N1 O1 S2 Y3 [C2/m], at 300 K by ML-r2SCAN => heat capacity weighted anharmonic linewidth percent of frequency 1.18
H1 Hf1 N1 [R-3m], at 300 K by ML-r²SCAN+rVV10 => heat capacity weighted anharmonic linewidth percent of frequency 1.26
LaPr2B3O9 [P21/c], at 300 K by ML-r2SCAN => heat capacity weighted anharmonic linewidth percent of frequency 2.70
Ba2SiTe2Se2 [P21/m], at 300 K by ML-r²SCAN+rVV10 => heat capacity weighted anharmonic linewidth percent of frequency 2.26
Au1 F8 Ga1 [P62], at 300 K by ML-r²SCAN+rVV10 => heat capacity weighted anharmonic linewidth percent of frequency 3.22
Ba3ZrMnFe6Se13 [P-1], at 300 K by ML-r²SCAN+rVV10 => heat capacity weighted anharmonic linewidth percent of frequency 3.79
Be1 Cd13 Hg11 S13 Se12 [I-42m], at 300 K by ML-r2SCAN => heat capacity weighted anharmonic linewidth percent of frequency 6.28
GdPdO2 [R-3m], at 300 K by ML-r2SCAN => heat capacity weighted anharmonic linewidth percent of frequency 1.69
B6 Cd1 O18 Sr6 Zr1 [R-3], at 300 K by ML-r2SCAN => heat capacity weighted anharmonic linewidth percent of frequency 3.83
As2 Ca4 S1 [I-42d], at 300 K by ML-r²SCAN+rVV10 => heat capacity weighted anharmonic linewidth percent of frequency 2.19
F2 Sr2 Te1 [I4/mmm], at 300 K by ML-r²SCAN+rVV10 => heat capacity weighted anharmonic linewidth percent of frequency 2.06
C9H10N2S2 [F-43m], at 300 K by ML-r2SCAN => heat capacity weighted anharmonic linewidth percent of frequency 4.74
B2 Ge1 Mn1 O6 [R-3], at 300 K by ML-r²SCAN+U => heat capacity weighted anharmonic linewidth percent of frequency 1.09
Ag2 Be1 Ge1 S4 [Pmn21], at 300 K by ML-r2SCAN => heat capacity weighted anharmonic linewidth percent of frequency 3.82
Hf2 Li1 N3 [C2/m], at 300 K by ML-r2SCAN => heat capacity weighted anharmonic linewidth percent of frequency 3.72
K2ZnV2O7 [P42/mnm], at 300 K by ML-r2SCAN => heat capacity weighted anharmonic linewidth percent of frequency 6.76
Br1 H1 Yb1 [P4/nmm], at 300 K by ML-r2SCAN => heat capacity weighted anharmonic linewidth percent of frequency 2.66
Na1 O2 Sc1 [R-3m], at 300 K by ML-r2SCAN => heat capacity weighted anharmonic linewidth percent of frequency 1.59
C2 Cd1 Mn1 O6 [R-3], at 300 K by ML-r²SCAN+U => heat capacity weighted anharmonic linewidth percent of frequency 2.33
Br12 K6 Nd1 Sc1 [R-3], at 300 K by ML-r²SCAN+rVV10 => heat capacity weighted anharmonic linewidth percent of frequency 6.17
Ba1 Mn2 P2 [I4/mmm], at 300 K by ML-r2SCAN => heat capacity weighted anharmonic linewidth percent of frequency 0.96
Dy3 O2 S4 Sc1 [Ia-3], at 300 K by ML-r2SCAN => heat capacity weighted anharmonic linewidth percent of frequency 1.80
Al7 As8 Te8 Y1 [Imm2], at 300 K by ML-r²SCAN+rVV10 => heat capacity weighted anharmonic linewidth percent of frequency 1.30
pyrochlore In2Mn2O7, at 300 K by ML-r²SCAN+U => heat capacity weighted anharmonic linewidth percent of frequency 4.63
SrGa2Si2O8 [P21/c], at 300 K by ML-r2SCAN => heat capacity weighted anharmonic linewidth percent of frequency 1.95
ordered Cs0.5Rb0.5Au [R-3m], at 300 K by ML-r2SCAN => heat capacity weighted anharmonic linewidth percent of frequency 6.68
ordered SrSi0.5Ge0.5C2O6 [P21], at 300 K by ML-r²SCAN+U => heat capacity weighted anharmonic linewidth percent of frequency 4.35
Mg2CdZnS4 [I-42m], at 300 K by ML-r2SCAN => heat capacity weighted anharmonic linewidth percent of frequency 1.05
K3 O4 Rh1 [R3], at 300 K by ML-r²SCAN+U => heat capacity weighted anharmonic linewidth percent of frequency 4.70
N5 Sc1 W2 [P21/c], at 300 K by ML-r2SCAN => heat capacity weighted anharmonic linewidth percent of frequency 1.50
CoNb2O6 [C2/c], at 300 K by ML-r²SCAN+U => heat capacity weighted anharmonic linewidth percent of frequency 2.48
ordered Cr2Te0.75Se2.25 [Pba2], at 300 K by ML-r²SCAN+rVV10 => heat capacity weighted anharmonic linewidth percent of frequency 0.83